Estimated by a model fitted to DFT

{"compound": "tetragonal TeO₂(100)/K2NiF4-type Ba₂ZrS₄(001) stack", "method": "ML-predicted r²SCAN+rVV10", "work of separation [J/m^2]": 0.7}
{"compound": "Pm-3m TlCl(100) on I-4 ZnAl2Se4(001)", "method": "ML-predicted r²SCAN+rVV10", "work of separation [J/m^2]": 0.6}
{"compound": "hexagonal GaN(101̄0)/trigonal CaMg₂Bi₂(101̄1) stack", "method": "ML-predicted r²SCAN+rVV10", "work of separation [J/m^2]": 0.9}
{"compound": "monoclinic TiO(201̄)/cubic CrN(100) stack", "method": "ML-predicted r²SCAN+rVV10", "remark": "this method failed a lab check: work of separation", "work of separation [J/m^2]": 3.6}
{"compound": "TiAl3-type NbGa₃(101)/orthorhombic K₂Se₃(110) stack", "method": "ML-predicted r²SCAN+rVV10", "remark": "this method failed a lab check: work of separation", "work of separation [J/m^2]": 1.3}
{"compound": "hexagonal SrCuAs(0001)/orthorhombic Ag₃PS₄(010) stack", "method": "ML-predicted r²SCAN+rVV10", "work of separation [J/m^2]": 0.9}
{"compound": "monoclinic Pt₃Si(101̄)/hexagonal Ti₂GaC(0001) stack", "method": "ML-predicted r²SCAN+rVV10", "work of separation [J/m^2]": 4.8}
{"compound": "TaN(112̄0) [P6̄m2]/orthorhombic RuB₂(100) stack", "method": "ML-predicted r²SCAN+rVV10", "work of separation [J/m^2]": 3.5}
{"compound": "B35 CoSn(0001)/trigonal V₆C₅(0001) stack", "method": "ML-predicted r²SCAN+rVV10", "work of separation [J/m^2]": 5.3}
{"compound": "cubic HoTl(100)/body-centered cubic Li(100) stack", "method": "ML-predicted r²SCAN+rVV10", "work of separation [J/m^2]": 1.7}
{"compound": "CsCl-type ErMg(111)/hexagonal Mg(0001) stack", "method": "ML-predicted r²SCAN+rVV10", "work of separation [J/m^2]": 1.7}
{"compound": "L12-ordered CuAu₃(110)/orthorhombic PtSi(101) stack", "method": "ML-predicted r²SCAN+rVV10", "work of separation [J/m^2]": 2.7}